Note: every value here is a machine-learned estimate of the named method's result; none was calculated or measured. Some random noise has been added.

Within the ML-predicted r2SCAN approximation, the segregation energy for the Ni_i defect placed at the Mg-on-SiGe(001) interface (remark: an idealized interface) takes the value -1.6 eV.
Applied to the Pt3In/Si(110) heterointerface hosting one S atom in place of a host Si atom (remark: an idealized interface), ML-predicted r2SCAN gives the interface segregation energy as about -2.37 eV.
ML-predicted r2SCAN puts the segregation energy (minimum dopant energy over interface sites minus its energy within the semiconductor) for substitutional S where MoSi2 meets Ge(001) (remark: an idealized interface) at -3.0 eV.
Applied to the Pd_i defect at the junction of TaPd3 (relaxed from COD 1523443) and Ge(001) (remark: an idealized interface), ML-predicted r2SCAN gives the energy of segregation (dopant at the optimal interface site minus dopant in the semiconductor) as -1.1 eV.
